## sodium tetratitanate (P2_1/m, monoclinic)
ML-r²SCAN+rVV10 results
hole mass: 10.3 m_e

## C14H19IN2 (P-1, triclinic)
ML-r²SCAN+rVV10 results
hole mass: 8.9 m_e

## Cu2MgW3(PO4)6 (P1, triclinic)
ML-r²SCAN+U results
hole mass: 22.0 m_e

## LiEuMo2O8 (I-4, tetragonal)
ML-r2SCAN meta-GGA results
hole mass: 6.7 m_e

## MgMnSe2 (R3m, rhombohedral)
ML-r²SCAN+rVV10 results
hole mass: 1.59 m_e

## NdAlGe2O7 (P2_1/c, monoclinic)
ML-r2SCAN meta-GGA results
hole mass: 4.7 m_e

## Fe2CdSnTe3Se (Cm, monoclinic)
ML-r²SCAN+rVV10 results
hole mass: 1.36 m_e

## HgBaLiH3 (P63/mmc)
ML-r2SCAN meta-GGA results
hole mass: 0.54 m_e

## Sr2Ga5Ge3Cl25 (P1, triclinic)
ML-r2SCAN meta-GGA results
hole mass: 10.2 m_e

## TiMnIrGe (F-43m, cubic)
ML-r2SCAN meta-GGA results
hole mass: 0.42 m_e

## LaMn3Cd3Te6 (C222_1, orthorhombic)
ML-r²SCAN+rVV10 results
hole mass: 0.78 m_e

## Te3Sb2 (R-3c, rhombohedral)
ML-r²SCAN+rVV10 results
hole mass: 0.161 m_e

## CoLuTeO6 (P-31c, trigonal)
ML-r²SCAN+U results
hole mass: 6.6 m_e

## Sr3EuSnI2N4 (P-1)
ML-r2SCAN meta-GGA results
hole mass: 29.7 m_e

## Cs2RbTaPo4 (I-42m, tetragonal)
ML-r²SCAN+rVV10 results
hole mass: 0.86 m_e

## RbK2TlI4 (P2/m, monoclinic)
ML-r²SCAN+rVV10 results
hole mass: 2.58 m_e

## Na2RbVCl6 (R3, rhombohedral)
ML-r²SCAN+U results
hole mass: 18.1 m_e

## Ba5FeSe2S2 (P1, triclinic)
ML-r²SCAN+rVV10 results
hole mass: 6.1 m_e

## C12H17ClN4O (P-1)
ML-r²SCAN+rVV10 results
hole mass: 9.0 m_e

## TiFeAg8BSe9 (P2_1/m, monoclinic)
ML-r²SCAN+rVV10 results
hole mass: 1.01 m_e

## Ga3Cu9P4Se8S8 (P2_12_12_1, orthorhombic)
ML-HSE06 with spin-orbit coupling where it matters, averaged at 300 K, over all directions results
mean hole mass in HSE06: 1.16 mₑ

## Y2SbO5 (P2_1, monoclinic)
ML-r²SCAN+rVV10 results
hole mass: 4.9 m_e

## Cs2CdZn2Se4 (C2/m, monoclinic)
ML-r²SCAN+rVV10 results
hole mass: 0.97 m_e

## Ag6CaI8 (Fm-3m)
ML-r²SCAN+rVV10 results
hole mass: 0.71 m_e